Compound  Space group  Case  Method  Remark  Result
tetragonal Mo2 N1 Ta3  P4/mmm, no. 123  -  ML-DFT-r2SCAN  -  compression modulus 269 GPa
rhombohedral C3 Ga6 N2  R-3m, no. 166  -  ML-r2SCAN+rVV10  -  compression modulus 165 GPa
In0.75Hf0.2Zr0.05Ox glass  -  -  ML-r2SCAN+rVV10  a learned potential made the glass  formation energy E_f -2.32 eV/atom
orthorhombic Li1 Na1 Rb2 Te2  Ibam, no. 72  (010) face  ML-r2SCAN+rVV10  -  ionization energy 3.25 eV
cubic Bi7 Mo1  Im-3m, no. 229  (110) face  ML-DFT-r2SCAN  -  r²SCAN adsorption energy of N 0.35 eV
monoclinic Ba1 F8 Sc2  C2, no. 5  -  ML-DFT-r2SCAN  -  hole mass 13.8 m_0
Hf3C2O2  R-3m  C and Hf on each other's sites, charge: 0  ML-DFT-r2SCAN  -  formation energy of a close antisite pair 11.42 eV
tetragonal Ag5 Al6 Au11 Ni1  P4_12_12, no. 92  -  ML-DFT-r2SCAN  -  unscreened plasma frequency 5.46 eV
amorphous La60Sc40 oxide  -  -  ML-r2SCAN+rVV10  a learned potential made the glass  ρ 5.50 g/cm^3
As–Te–S glass (13 at.% As, 45 at.% Te and 42 at.% S)  -  -  ML-r2SCAN+rVV10  a learned potential made the glass  ρ 4.37 g/cm^3
Pb(001) bonded to SrHfO3(001)  -  -  ML-r2SCAN+rVV10 with HSE06 band edges  -  Schottky barrier height for electrons 2.09 eV
hexagonal B1 Ba3 O3 P1  P6_3/mmc, no. 194  substitutional La impurity at the Ba site (La_Ba), in the growth environment that most promotes this defect  ML-r2SCAN with HSE06 band edges  further charges may be stable  defect formation enthalpy with the Fermi energy at midgap -0.12 eV